Estimates for ideal, clean interfaces

| compound | theory | remark | work of separation [J/m^2] |
|---|---|---|---|
| tetragonal dihafnium silicide (101) on top of orthorhombic nickel germanide (101) | ML-r2SCAN+rVV10 | - | 3.8 |
| spinel zinc thioaluminate (111) on top of rhombohedral thallium bismuth sulfide (0001) | ML-r2SCAN+rVV10 | - | 0.8 |
| P63/mmc Zn(0001) on Fd-3m HfMo2(111) | ML-r2SCAN+rVV10 | - | 3.5 |
| P63/mmc Ti3SiC2(0001) on P42/mnm IrO2(101) | ML-r2SCAN+rVV10 | - | 6.3 |
| CsCl-type NdCd (100) on top of bcc potassium (110) | ML-r2SCAN+rVV10 | - | 0.7 |
| bcc lithium (110) on top of rhombohedral aluminum fluoride (01-12) | ML-r2SCAN+rVV10 | this method failed a lab check: work of separation | 1.1 |
| R-3m LiPb(10-11) on Cmc21 Bi2SiO5(100) | ML-r2SCAN+rVV10 | this method failed a lab check: work of separation | 1.7 |
| tetragonal niobium arsenide (001) on top of orthorhombic Pd7Se4 (010) | ML-r2SCAN+rVV10 | - | 3.6 |
| orthorhombic titanium monosilicide (001) on top of monoclinic strontium metasilicate (10-1) | ML-r2SCAN+rVV10 | this method failed a lab check: work of separation | 1.2 |
| hexagonal YGa2 (0001) on top of L12 ThRh3 (110) | ML-r2SCAN+rVV10 | - | 4.1 |
| orthorhombic titanium monosilicide (110) on top of cubic magnesium ditelluride (100) | ML-r2SCAN+rVV10 | this method failed a lab check: work of separation | 1.1 |
| tantalum nitride (10-10) [P-6m2] on top of rhombohedral Y6WO12 (11-20) | ML-r2SCAN+rVV10 | this method failed a lab check: work of separation | 1 |